Estimates from a network trained on simulations.

When the (112) face of CuBeSe2 (P-4m2, no. 115) is calculated with an ML model of the study of adsorption in HSE06 (starting from r2SCAN's structures), the E_ads of CO (HSE06) is -0.74 eV.

We ran ML-RPBE on the (130) face of CrSiTeO8 (C222_1, no. 20) and found that its RPBE adsorption energy of C is 3.27 eV.

When the (123) face of YRh2In5 (Immm, no. 71) is calculated with ML-RPBE, the adsorption energy of CO calculated with the RPBE functional is -1.50 eV.

We ran ML-r2SCAN meta-GGA on the (001) surface of LaMnRh (C2/m) and found that its N adsorption energy (r2SCAN) is -1.35 eV.

When the (122) surface of ZrSc4Si3 (Amm2) is calculated with an ML model of the study of adsorption in HSE06+D4 (starting from r2SCAN's structures), the ΔE_H* (HSE06+D4) is -1.45 eV.

When the (001) surface of BaAuGe3 (I4mm) is calculated with ML-RPBE, the adsorption energy of COOH calculated with the RPBE functional is -0.72 eV.

When the (100) face of Ba2TaInSn3Ge3O15 (P1, no. 1) is calculated with an ML model of the study of adsorption in HSE06+D4 (starting from r2SCAN's structures), the ΔE_S* (HSE06+D4) is 0.08 eV.

When the (111) face of ZnIn3Cu18Sn2 (P2/m, no. 10) is calculated with an ML model of the study of adsorption in HSE06 (starting from r2SCAN+rVV10's structures), the sulfur adsorption energy calculated with the HSE06 hybrid functional is -1.17 eV.

We ran ML-r2SCAN meta-GGA on the (11-20) surface of Sr2CaYCo8AgGe13 (P-6m2) and found that its Cl adsorption energy (r2SCAN) is -2.22 eV.

When the (01-12) face of Ag2ZnSnTe3Se (R-3m, no. 166) is calculated with ML-RPBE, the adsorption energy of OH calculated with the RPBE functional is 0.62 eV.

When the (01-15) surface of Pb4GeTeS4 (R3m) is calculated with an ML model of the study of adsorption in HSE06+D4 (starting from r2SCAN+rVV10's structures), the ΔE_S* (HSE06+D4) is 0.21 eV.

When the (011) face of Ni3CuGa (Pnma, no. 62) is calculated with an ML model of the study of adsorption in HSE06+D4 (starting from r2SCAN's structures), the ΔE_F* (HSE06+D4) is -0.57 eV.

We ran ML-RPBE on the (011) face of Y2Pd2Si3 (Cmcm, no. 63) and found that its RPBE adsorption energy of N is -0.84 eV.

When the (112) face of SrLi2Bi2 (P4/nmm, no. 129) is calculated with ML-r2SCAN meta-GGA, the DFT-r2SCAN OOH adsorption energy is 2.03 eV.

We ran ML-r2SCAN meta-GGA on the (010) surface of Sr3Ni (Pnma) and found that its DFT-r2SCAN NH3 adsorption energy is -0.64 eV.

We ran ML-r2SCAN meta-GGA on the (101) face of ZrCoSi (Pnma, no. 62) and found that its H adsorption energy (r2SCAN) is -1.11 eV.

We ran an ML model of the study of adsorption in HSE06+D4 (starting from r2SCAN's structures) on the (213) face of Fe9ZnSi2 (I4/mmm, no. 139) and found that its energy of adsorption of NH3 from the D4-corrected HSE06 hybrid functional is -1.11 eV.

We ran ML-RPBE on the (001) face of Ca2InSi (Amm2, no. 38) and found that its RPBE adsorption energy of O is -1.32 eV.

When the (-112) face of Pd13Se2 (P-1, no. 2) is calculated with ML-RPBE, the adsorption energy of OOH calculated with the RPBE functional is 3.99 eV.

When the (20-21) face of CeMgPt (P-62m, no. 189) is calculated with ML-r2SCAN meta-GGA, the O adsorption energy (r2SCAN) is -3.20 eV.

When the (100) face of Sr2Mn2Si2C (C2/m, no. 12) is calculated with ML-RPBE, the adsorption energy of HCOO calculated with the RPBE functional is -2.88 eV.

When the (110) face of Sc3CBi (Cmmm, no. 65) is calculated with ML-BEEF-vdW, on RPBE's structures, the BEEF-vdW oxygen adsorption energy E_ads is -3.22 eV.

We ran ML-RPBE on the (0001) face of NiCa (R-3m, no. 166) and found that its RPBE adsorption energy of O is -1.66 eV.

When the (10-3) face of Gd2Co2Mn (C2/c, no. 15) is calculated with ML-BEEF-vdW, on RPBE's structures, the BEEF-vdW sulfur adsorption energy E_ads is -3.05 eV.